an ML model of the study of a defect (r²SCAN, against HSE06's band edges) gives Hᵢ in LiLaMo₂O₈ in I4̄ (remark: further charges may be stable) an energy of formation of the defect with the Fermi energy at the gap centre, in the growth limit that favours it of 0.18 eV. ML-r²SCAN+rVV10 gives BaMg₂Sb₂ (0001) covered by PtS (101), fit 3 (remark: this method failed a lab check) a work of separation (WoS) of 1.27 J m⁻². ML-HSE06 on a learned potential's paths gives Al vacancy diffusion in ordered Ga₀.₅Al₀.₅N in P3m1 (ion charge: 3, path: the easiest) a migration barrier of 2.38 eV. ML-r²SCAN+rVV10 with HSE06 band edges gives Au(001) on Li2O(111) (antifluorite structure) a Φ_Bn of 5.16 eV. ML-HSE06 gives Ni₃Pd₅Se₂ in P1 an estimated energy band gap of 0.00 eV. ML-RPBE predicts that the (211) surface of ErNi4As2 in P42/mnm has an E_ads(N) from RPBE of 0.17 eV. ML-r²SCAN gives Pr₂W₂O₉ in R3 an E_f of -2.94 eV per atom. ML-r²SCAN+rVV10 predicts that AuSbSe₂ in R3̄m has a modulus of rigidity of 12.7 GPa. ML-r²SCAN+U gives Rb₂KNiF₆ in I4/mmm an average electron effective mass of 4.4 m0. ML-r²SCAN predicts that NaCrTe₂ in Cmcm has an effective mass (holes) of 0.63 m0. ML-r²SCAN gives Ba2ZrO4 in C2/m an effective mass (holes) of 2.40 m0. ML-r²SCAN+rVV10 gives As₂TeS₂ in P2₁ (remark: without LO-TO splitting) a maximum zone-center phonon frequency (no LO-TO splitting) of 355 cm⁻¹. ML-r²SCAN gives the (112̄0) MgAlAsSe surface in R3m an ionization potential (IP) of 5.77 eV. ML-r²SCAN+rVV10 with HSE06 band edges predicts that 1L-InSe supported on Ga (010) (remark: this method failed a lab check) has a Φ_Bn of 0.28 eV. ML-r²SCAN gives Ti₈CrGa₂ in Immm a modulus of rigidity of 57 GPa. ML-HSE06 + spin-orbit coupling predicts that Al0.4375Ga0.5625Sb/In0.25Al0.375Ga0.375As0.1875Sb0.8125 on GaSb(001) (remark: this method failed a lab check) has a valence band offset ΔE_v (positive if lower in the second layer) of 0.03 eV. ML-r²SCAN+rVV10 with HSE06 band edges gives Ag (001) deposited on NaTaO₃ (010) a Φ_Bn of 0.59 eV. ML-r²SCAN+rVV10 with HSE06 band edges gives Fm-3m Ba2MgWO6(100) on I-42d CuInS2(101) a valence band offset ΔE_v (positive if lower in the substrate) of -1.81 eV. ML-r²SCAN gives Sc₃BiSb₂ in P3̄m1 an E_f of -1.04 eV per atom. ML-r²SCAN+rVV10 gives LaSi₃As₅ in P2₁ a modulus of rigidity of 39.0 GPa. ML-HSE06 gives P₆H₁₈C₁₈Br₂N₃Cl in P2₁/c an estimated energy band gap of 3.83 eV. ML-r²SCAN+rVV10 gives Zr₀.₆₇Ge₀.₃₃O₂ glass (remark: a learned potential made the glass) a ρ of 5.09 g/cm³. ML-r²SCAN predicts that the (101) Y₃Co₂Zn₉ surface in Immm has a vacuum work function of 3.85 eV. ML-r²SCAN gives Sr2Zn5Ge3 in P4mm an estimated energy band gap of 0.00 eV.